monoclinic TiC₂N₆H₁₂F₆ (space group C2/m, #12) by ML-r2SCAN+rVV10 => CBM effective mass 17.4 m0